In place of calculations or measurements, all entries below give a machine-learned model's estimate of what the named method would yield. Some random noise has been added.

With exchange and correlation described by ML-predicted HSE06, the E_bind (isolated defects minus complex) for neutral pair from neutral constituents for a Mg-on-In substitution next to a Sr-on-In substitution (Mg_In–Sr_In) in cubic indium oxide is 0.1 eV.
Our ML-predicted HSE06 estimate of the binding energy E_b (neutral defects, positive means attraction) for interstitial Ni next to interstitial S in cubic Y2O3 (Ia-3) is 4.1 eV.
According to ML-predicted HSE06, the E_b for neutral defects (> 0 is attractive) for P on N's site next to S on O's site in Si2N2O (Cmc21) equals 0.7 eV.
Entry for the (Sc_i–Pt_Zr) defect complex in zircon (ZrSiO4): ML-predicted HSE06 association energy for neutral pair from neutral constituents (energy cost of separating the pair) = 8.35 eV.
The short answer is that the ML-predicted HSE06 binding energy of the complex (neutral pair from neutral constituents, positive means attraction) for an oxygen self-interstitial adjacent to a bismuth-for-oxygen substitution (O<sub>i</sub>–Bi<sub>O</sub>) in θ-Al<sub>2</sub>O<sub>3</sub> (C2/m) is 1.9 eV.
System: the complex formed by the C interstitial and the Cl interstitial in wurtzite AlN (P63mc); functional: ML-predicted HSE06; association energy (neutral pair from neutral constituents, positive if bound): 2.7 eV.
The predicted pairing energy for neutral defects (positive if bound) for a vacancy of Ce next to Co on Ce's site in ceria (CeO2) (Fm-3m), using ML-predicted HSE06, is -0.28 eV.
